Approximate values from a learned model for known or invented materials (not calculations).

an ML model of a learned potential run on amorphous Si8Ge6Te86 finished: density = 5.33 g/cm^3
ML-r²SCAN with HSE06 band edges run on PdZn on 4H-SiC(0001) (remark: this method failed a lab check) finished: Schottky barrier Φn = 1.66 eV
ML-DFT (r2SCAN) run on (001) DySnO₃Cl surface (space group P1̄), from the bulk band edges (remark: 4f levels left out) finished: VBM depth below vacuum = 7.98 eV
ML-r²SCAN+U run on Cu₂Ta₄O₁₁ (space group C2) finished: electron effective mass = 1.39 m_e
ML-DFT (r2SCAN) run on La₁₂Co₅Sb (space group Immm) finished: predicted bandgap = 0.00 eV
ML-r²SCAN+U and HSE06 run on CaLuV₂O₆ (space group P2₁) finished: low-frequency dielectric constant = 25.4
ML-hybrid DFT (HSE06) run on SrCdO2 (space group P41212) finished: predicted bandgap = 2.58 eV
ML-r²SCAN+rVV10 run on NiMnSe₂ (space group P4̄m2) finished: formation energy = -0.54 eV per atom
ML-r²SCAN with HSE06's shift run on amorphous La₀.₃₉Ta₀.₂₅Ge₀.₂₂Ti₀.₁₄Ox (remark: a learned potential made the glass; this method failed a lab check) finished: predicted optical band gap (Tauc) = 4.73 eV
ML-DFT (r2SCAN) run on Ru₃As₂ (space group Pnma) finished: predicted bandgap = 0.00 eV
ML-DFT (r2SCAN) run on SrCdTc₂O₈ (space group I4̄) finished: electron effective mass = 3.6 m_e
ML-DFT (r2SCAN) run on amorphous Si60Al34Y6 oxide (remark: a learned potential made the glass) finished: static relative permittivity = 5.56
ML-hybrid DFT (HSE06) run on amorphous Si–Sb–S (33 at.% Si, 7 at.% Sb and 60 at.% S) (remark: a learned potential made the glass) finished: predicted energy gap excluding band tails = 3.12 eV
ML-r²SCAN with hybrid band edges run on 4H-SiC–Ta₀.₇Ga₀.₃O₂.₂ interface (remark: a learned potential made the glass; this method failed a lab check) finished: conduction band offset (Ta₀.₇Ga₀.₃O₂.₂ relative to 4H-SiC) = 0.47 eV
ML-r²SCAN+rVV10 run on Rb₂KAlCl₆ (space group Fm3̄m) finished: electron effective mass = 0.44 m_e
ML-DFT (r2SCAN) run on Ba₃Ra₂O₅ (space group Immm) finished: hole effective mass = 1.14 m_e